Estimates, from a fitted model

ML-estimated elastic constant C11 [GPa]
BaCS3 | 30
Hf0.97Sm0.03Se1.909 | 120
Al4Ga3N7 | 380
Ir2Ta | 490
YV6Mg5.99Se0.01 (space group P6/mmm) | 130
ordered Cs1.5Na0.5CrO4 | 52